Properties predicted by machine learning.

Calculations on the GaAs₁₋ₓSbₓ (x = 0.75)/AlₓGa₁₋ₓSb (x = 0.375) interface (substrate: InAs₀.₁₂₅P₀.₈₇₅(110)) with ML-HSE06+SOC (remark: this method failed a lab check) yield an electron barrier from the first layer into the second of 0.14 eV.

With ML-HSE06+SOC, we obtain for the CdS₁₋ₓTeₓ (x = 0.75)/CdₓMg₁₋ₓTe (x = 0.4375) interface (substrate: CdTe(110)) (remark: this method failed a lab check) an electron barrier from the first layer into the second of 0.89 eV.

Calculations on the GaAs₁₋ₓPₓ (x = 0.125)/InₓAl₁₋ₓAs (x = 0.25) interface (substrate: InP(001)) with ML-HSE06+SOC (remark: this method failed a lab check) yield an electron barrier from the first layer into the second of 0.52 eV.

Calculations on the In₀.₆₂₅Al₀.₀₆₂₅Ga₀.₃₁₂₅P/AlₓGa₁₋ₓAs (x = 0.8125) interface (substrate: InP(001)) with ML-HSE06+SOC (remark: this method failed a lab check) yield an electron barrier from the first layer into the second of 0.23 eV.

With ML-HSE06+SOC, we obtain for In0.4375Al0.1875Ga0.375As/InP on InP(001) (remark: this method failed a lab check) an electron barrier from the first layer into the second of 0.10 eV.

With ML-HSE06+SOC, we obtain for Al0.8125Ga0.1875P/Zn0.0625Cd0.3125Mg0.625Se on InP(001) (remark: this method failed a lab check) an electron barrier from the first layer into the second of 0.19 eV.

With ML-HSE06+SOC, we obtain for the Hg₀.₃₇₅Cd₀.₄₃₇₅Mg₀.₁₈₇₅S₀.₅₆₂₅Se₀.₂₅Te₀.₁₈₇₅/AlAs interface (substrate: InP(001)) (remark: this method failed a lab check) an electron barrier from the first layer into the second of 0.92 eV.

With ML-HSE06+SOC, we obtain for AlSb/AlAs0.125Sb0.875 on InAs(001) (remark: this method failed a lab check) an electron barrier from the first layer into the second of -0.02 eV.

Calculations on the InₓAl₁₋ₓAs (x = 0.8125)/In₀.₁₂₅Ga₀.₈₇₅As₀.₇₅P₀.₂₅ interface (substrate: GaAs(001)) with ML-HSE06+SOC (remark: this method failed a lab check) yield an electron barrier from the first layer into the second of 0.32 eV.

Calculations on the InP/AlₓGa₁₋ₓAs (x = 0.75) interface (substrate: Al₀.₈₁₂₅Ga₀.₁₈₇₅P(001)) with ML-HSE06+SOC (remark: this method failed a lab check) yield an electron barrier from the first layer into the second of 0.22 eV.

With ML-HSE06+SOC, we obtain for the InₓGa₁₋ₓAs (x = 0.25)/In₀.₀₆₂₅Al₀.₂₅Ga₀.₆₈₇₅As interface (substrate: GaP(001)) (remark: this method failed a lab check) an electron barrier from the first layer into the second of 0.25 eV.

With ML-HSE06+SOC, we obtain for the Sn/InₓGa₁₋ₓP (x = 0.375) interface (substrate: Ge(001)) (remark: this method failed a lab check) an electron barrier from the first layer into the second of 0.18 eV.